Estimates for ideal, clean interfaces

ML-r2SCAN+rVV10 gives P63/mmc NiSb(10-10) with a P63/mmc Pt2B(0001) overlayer a W_sep of 2.34 J m⁻².
ML-r2SCAN+rVV10 predicts that I4/m Hf5Te4(110) with a Pnma SrRuO3(010) overlayer has a W_sep of 2.12 J m⁻².
ML-r2SCAN+rVV10 gives Fm-3m Rh2P(110) with a Pm-3m CuAu3(110) overlayer a W_sep of 3.16 J m⁻².
ML-r2SCAN+rVV10 gives I4/mmm In(101) on P4/mbm V3B2(201) a W_sep of 2.37 J m⁻².
ML-r2SCAN+rVV10 predicts that P42/nmc HfO2(001) with a Fm-3m K2PtCl6(100) overlayer has a W_sep of 0.28 J m⁻².
ML-r2SCAN+rVV10 gives P-6m2 NbN(10-12) with a P63mc MoN(10-10) overlayer a W_sep of 4.64 J m⁻².
ML-r2SCAN+rVV10 predicts that R-3 La4Ti3O12(01-12) with a P63/mmc Ti2AlC(0001) overlayer (remark: this method failed a lab check: work of separation) has a W_sep of 2.07 J m⁻².
ML-r2SCAN+rVV10 gives Pnma Ca2Sn(100) with a P4/nmm TaMoN(001) overlayer (remark: this method failed a lab check: work of separation) a W_sep of 0.93 J m⁻².
ML-r2SCAN+rVV10 predicts that I4/mmm Bi2O2Se(101) with a Fm-3m Xe(110) overlayer has a W_sep of 0.18 J m⁻².
ML-r2SCAN+rVV10 predicts that I4/m Ga2Te5(121) with an I4/mmm Ba2ZrO4(001) overlayer has a W_sep of 0.64 J m⁻².
ML-r2SCAN+rVV10 predicts that Fd-3m Ge(110) with an I41/amd Mg2NF(001) overlayer has a W_sep of 0.88 J m⁻².
ML-r2SCAN+rVV10 predicts that P63/mmc Co(10-11) with a Pnma Cr3C2(001) overlayer has a W_sep of 4.94 J m⁻².
ML-r2SCAN+rVV10 predicts that I41/amd Sn(110) on Pm-3n W(111) has a W_sep of 3.86 J m⁻².
ML-r2SCAN+rVV10 predicts that P-3m1 BaMg2Bi2(0001) with an I41/amd Sn(110) overlayer (remark: this method failed a lab check: work of separation) has a W_sep of 0.77 J m⁻².
ML-r2SCAN+rVV10 predicts that P-62m SrP(10-10) on Pm-3m Ca3BiN(110) has a W_sep of 0.89 J m⁻².
ML-r2SCAN+rVV10 gives R-3m KSmS2(10-14) with a Pm-3m CsCl(110) overlayer a W_sep of 0.4 J m⁻².
ML-r2SCAN+rVV10 gives Im-3m Cs(110) with an I4/mmm Hf3Te2(001) overlayer a W_sep of 0.56 J m⁻².
ML-r2SCAN+rVV10 gives Fm-3m Ba2MgWO6(100) with a Cmcm Zr3AlN(001) overlayer (remark: this method failed a lab check: work of separation) a W_sep of 2.6 J m⁻².
ML-r2SCAN+rVV10 gives P21/c NdCuS2(001) with a P63/mmc Li3P(0001) overlayer a W_sep of 0.59 J m⁻².
ML-r2SCAN+rVV10 gives C2/m In2Si2O7(110) with a Cmcm TaB(010) overlayer (remark: this method failed a lab check: work of separation) a W_sep of 3.42 J m⁻².
ML-r2SCAN+rVV10 predicts that R-3c AlF3(11-20) with a Fm-3m Al(100) overlayer (remark: this method failed a lab check: work of separation) has a W_sep of 0.23 J m⁻².
ML-r2SCAN+rVV10 predicts that Pm-3m HoRh(110) with a Fddd TiGe2(010) overlayer has a W_sep of 2.62 J m⁻².
ML-r2SCAN+rVV10 predicts that P4/mbm Hf3Si2(100) on P63/mmc Na3As(10-10) (remark: this method failed a lab check: work of separation) has a W_sep of 1.57 J m⁻².
ML-r2SCAN+rVV10 gives Be(0001) on HfO2(111) (baddeleyite structure) (remark: this method failed a lab check: a work of adhesion's change between two substrates) a W_sep of 1.09 J m⁻².